Q: What does ML-HSE06 give for CaAs$_3$O$_8$ (001) (C2/m) (from the bulk band edges)?
A: The ionization energy is 6.94 eV.

Task: estimate the ML model of the study of adsorption in HSE06 (starting from r²SCAN's structures) result for PrFe$_4$B$_4$ (110) (P4$_2$/n).
Answer: adsorption energy E$_{ads}$ of OH calculated with the HSE06 hybrid functional -1.66 eV

Q: What does ML-r2SCAN give for GeSSe (P-4)?
A: The CBM effective mass is 0.65 m_e.

Task: estimate the ML-r²SCAN+rVV10 result for MgCoIn (Pnma).
Answer: heat of formation 0.04 eV/atom

Task: estimate the ML-r2SCAN result for non-crystalline P$_{0.41}$Ni$_{0.32}$Co$_{0.27}$ (remark: a learned potential made the glass).
Answer: mass density 6.76 g/cm3

Task: estimate the ML-r2SCAN result for Zr3CoIrPdAl3 (P-6).
Answer: estimated band-gap energy 0.00 eV

Q: What does ML-DD-RSH-CAM give for Sn at the Fe position (Sn$_\text{Fe}$) in dibarium ferrite (Ima2) (remark: further charges may be stable)?
A: The donor level (0/+1) above E$_v$ is 3.19 eV.

Q: What does ML-r2SCAN give for RhTiNbO$_6$ (P4$_2$nm)?
A: The incompressibility is 240 GPa.